crystal & symmetry & system & theory & remark & defect formation energy at mid-gap [eV] \\
\hline
orthorhombic Er$_{2}$O$_{6}$W & Pmn2$_{1}$ & native O interstitial, in the growth that favours it most & ML-r2SCAN with HSE06 band edges & further charges may be stable & 2.20 \\